Predictions of a model fitted to DFT for real and hypothetical materials (not first-principles results).

Calculations on S-doped Al at 550 K with ML-DFT-r2SCAN yield a free energy of segregation to grain boundaries of -1.06 eV.
Calculations on V_Mg migration in rhombohedral GaMgSSb (R3m, rhombohedral) (ion charge: 2, path: the easiest) with ML-HSE06 on a learned potential's paths yield a migration barrier of 0.96 eV.
Calculations on the junction between In0.1875Ga0.8125As0.5P0.5 and GaAsSb (6.25% Sb) on a (001) GaAs substrate with ML-HSE06+SOC (remark: this method failed a lab check) yield an electron barrier from the first layer into the second of -0.14 eV.
With ML-DFT-r2SCAN, we obtain for ScGa on top of Ge(001) an interface energy of -0.26 J/m².
Calculations on a substitutional iron impurity at the zinc site in monoclinic ordered ZnTe0.5S0.5 (Cm, monoclinic) (in the growth that favours it most) with ML-r2SCAN with HSE06 band edges (remark: further charges may be stable) yield a formation energy with Fermi level in mid gap of 0.28 eV.
With ML-r2SCAN+rVV10, we obtain for the (001) surface of monoclinic BaLa2PdPt2 (P21/m, monoclinic) a work function of 2.24 eV.
With ML-r2SCAN+D3, we obtain for As17Ge27Te56 glass (remark: a learned potential made the glass) an estimated gap without tail states of 0.98 eV.
Calculations on orthorhombic Al3Au4Sn3 (Pnma, orthorhombic) with ML-DFT-r2SCAN yield a mean linear thermal expansion at 300 K of 14.9 ppm/K.
Calculations on an oxygen vacancy in orthorhombic Ba3Hf3O10Pb (Pbam, orthorhombic) with an ML model of the study of a defect (r2SCAN, against HSE06's band edges) (remark: further charges may be stable) yield a defect's formation energy in mid-gap, under the growth that favours it of 1.52 eV.
Calculations on trigonal B2BeN2O (P3m1, trigonal) with ML-DFT-r2SCAN yield a hole mass of 0.96 m_e.
Calculations on V_Fe migration in tetragonal Al2Fe (I4/mcm, tetragonal) (path: the easiest) with ML-r2SCAN on a learned potential's paths yield a migration barrier of 1.67 eV.
With ML-r2SCAN+rVV10, we obtain for tetragonal As6B2Ca6Si (I4/mcm, tetragonal) a plasma frequency of 1.28 eV.
With ML-DFT-HSE06, we obtain for orthorhombic dysprosium(III) selenide (Fddd, orthorhombic) an electronic permittivity of 6.22.
With ML-r2SCAN+rVV10, we obtain for amorphous Ge52As16S32 (remark: a learned potential made the glass) a density of 4.22 g/cm³.
Calculations on Sc migration by the vacancy mechanism in Sc6SeO12 (R-3) (charge: 3, path: the easiest) with ML-HSE06 on a learned potential's paths yield a migration barrier of 2.22 eV.
With ML-DFT-r2SCAN, we obtain for the a-SiO2/a-HfO2 interface with Sn–Sr oxide interlayer (cation ratio 75:25) (remark: a learned potential made the glass; this method failed a lab check; the HfO2 is largely crystalline) a threshold shift of -0.348 V.